Learned estimates of DFT results for real and hypothetical materials

## Cs4MgBeO4 in C2/c
ML-r2SCAN results
r²SCAN bandgap excluding SOC: 3.1 eV

## CsDySb2Te5 in Pnma
ML-r2SCAN results
remark: 4f levels left out
r²SCAN bandgap excluding SOC: 0.9 eV

## C24H30Cl4N4O2 in P-1
ML-r2SCAN results
r²SCAN bandgap excluding SOC: 2.4 eV

## C13H8Br3NO in P-1
ML-r2SCAN results
r²SCAN bandgap excluding SOC: 2.6 eV

## Pb2YAlSe5 in P-1
ML-r2SCAN results
r²SCAN bandgap excluding SOC: 1.9 eV

## C18H12FYO3 in P-1
ML-r2SCAN results
r²SCAN bandgap excluding SOC: 3.1 eV

## Y2HfO4(CO3) in P-1
ML-r2SCAN results
r²SCAN bandgap excluding SOC: 5.1 eV

## UO2(O2)·4H2O in C2/c
ML-r2SCAN results
r²SCAN bandgap excluding SOC: 2.7 eV

## C14H21TeO3 in P21
ML-r2SCAN results
r²SCAN bandgap excluding SOC: 2.6 eV

## Ga5S5Cl in P21/m
ML-r2SCAN results
r²SCAN bandgap excluding SOC: 2.2 eV

## BiBe2NbO6 in R3
ML-r2SCAN results
r²SCAN bandgap excluding SOC: 3.2 eV

## Ag2GeO2 in C2/c
ML-r2SCAN results
r²SCAN bandgap excluding SOC: 0.9 eV

## CaTi6O13 in P-1
ML-r2SCAN results
r²SCAN bandgap excluding SOC: 3.0 eV

## MnMoS4 (manganese tetrathiomolybdate) in P-6m2
ML-r2SCAN results
r²SCAN bandgap excluding SOC: 0.4 eV

## NdYGaAlO6 in P-1
ML-r2SCAN results
remark: 4f levels left out
r²SCAN bandgap excluding SOC: 5.5 eV

## Hg2BrF2 in P-1
ML-r2SCAN results
r²SCAN bandgap excluding SOC: 2.1 eV

## Li2ZnSbH in P21/m
ML-r2SCAN results
r²SCAN bandgap excluding SOC: 1.4 eV

## Cs2ZrSe2S in C2/m
ML-r2SCAN results
r²SCAN bandgap excluding SOC: 2.3 eV

## Na2AuCl7 in I4/mmm
ML-r2SCAN results
r²SCAN bandgap excluding SOC: 1.6 eV

## Pa3SbSe2O8 in Imm2
ML-r2SCAN results
r²SCAN bandgap excluding SOC: 1.4 eV

## LiCaPaS4 in Imma
ML-r2SCAN results
r²SCAN bandgap excluding SOC: 1.9 eV

## H14SNO18 in Cmmm
ML-r2SCAN results
r²SCAN bandgap excluding SOC: 3.4 eV

## C8H2I3NO4Pb in P31
ML-r2SCAN results
r²SCAN bandgap excluding SOC: 2.6 eV

## Ag3TeBr in C2
ML-r2SCAN results
r²SCAN bandgap excluding SOC: 0.7 eV